Surrogate-model predictions

According to estimated HSE06, Ta on Zr's site next to W on Zr's site in monoclinic ZrO2 has a binding energy associated with Ta_Zr(0) + W_Zr(-1) → Ta_Zr–W_Zr(-1) of 0.15 eV.

According to ML-HSE06, substitutional Si on the Al sublattice next to Si on the Al site in α-Al2O3 has a binding energy (attraction positive) for Si_Al(-1) + Si_Al(-1) → Si_Al–Si_Al(-2) of 1.38 eV.